| crystal | symmetry | case | functional | result |
|---|---|---|---|---|
| NaAgHgS2 | P2/c | - | ML-r²SCAN+rVV10 | formation energy with spin-orbit coupling -0.5 eV/atom |
| Sr2MgN2 | P21/c | - | ML-r²SCAN | elastic constant (C12) 47 GPa |
| Yb(BrO3)3 | P21/c | - | ML-r²SCAN shifted to the HSE06 gap | refractive index at 589 nm 1.8 |
| RbMg4AsP2 | P4/mmm | - | ML-r²SCAN | electron Frohlich coupling 1.1 |
| Ni3CuIr3Si5 | R3m | - | ML-r²SCAN | magnetic moment 0.00 μB/atom |
| Ga9Ni25Pd6 | R-3c | - | ML-r²SCAN | interband ε2 (1.25 eV) 41 |
| BaNi3O4 | Cmmm | absolute temperature 300 K | ML-r²SCAN | lattice thermal conductivity in 100 nm grains 5 W/(m K) |
| SrBaZnAs2 | Cmc21 | - | ML-r²SCAN+rVV10 and r²SCAN | electron polaron mass 0.18 m_e |
| Ba3Y2Cl2O5 | C2/m | - | ML-r²SCAN | strongest infrared line 287 cm-1 |
| MgTa4Pt5 | P4/mmm | - | ML-r²SCAN | daylight through a 10 nm film 20 % |
| BaNiCuPd2 | I-4m2 | - | ML-r²SCAN | states at the Fermi level 0.46 per eV per atom |
| Nb2NiRh2 | Cmc21 | - | ML-r²SCAN | states at the Fermi level 0.65 per eV per atom |